Output of a DFT surrogate for materials that may not exist (not simulated directly):

The (10-17) surface of Zr2SbS (space group R3m) was studied in ML-DFT-r2SCAN, where its work function equals 3.82 eV.